Within ML-r2SCAN, ZnGa3MoRhO10 in P1 is found to have an orientation-averaged linear expansion coefficient α(300 K) of 6.6 ×10⁻⁶ K⁻¹. Within ML-r²SCAN, quasi-harmonic to first order, Al16 Rh7 Ti6 in Fm-3m is found to have an average linear CTE at 300 K (r2SCAN) of 9.0 ×10⁻⁶ K⁻¹. Within ML-r²SCAN, quasi-harmonic to first order, O5 Th4 Y1 in R-3m is found to have an average linear CTE at 300 K (r2SCAN) of 8.6 ×10⁻⁶ K⁻¹. Ca3LaGe4 in Imm2 was studied in ML-r²SCAN, quasi-harmonic to first order, where its average linear CTE at 300 K (r2SCAN) equals 14.7 ×10⁻⁶ K⁻¹. Nb3 Se2 Te5 in I-43m was studied in ML-r²SCAN, quasi-harmonic to first order, where its average linear CTE at 300 K (r2SCAN) equals 10.2 ×10⁻⁶ K⁻¹. Within ML-r2SCAN, Ga4 Sc1 Zr1 in Immm is found to have an orientation-averaged linear expansion coefficient α(300 K) of 12.3 ×10⁻⁶ K⁻¹. Within ML-r²SCAN, quasi-harmonic to first order, Be1 Ga2 O4 in Fd-3m is found to have an average linear CTE at 300 K (r2SCAN) of 6.8 ×10⁻⁶ K⁻¹. Within ML-r²SCAN, quasi-harmonic to first order, Be1 Mg2 S2 Se1 in Cmc2$_{1}$ is found to have an average linear CTE at 300 K (r2SCAN) of 6.6 ×10⁻⁶ K⁻¹.